- ordered W₀.₇₅Mo₀.₂₅S₂ (space group P-6m2), vacancy on the W sublattice (VW), in the growth that favours it most: ML-r2SCAN+rVV10 with HSE06 band edges (remark: further charges may be stable) formation energy with the Fermi level at midgap 3.90 eV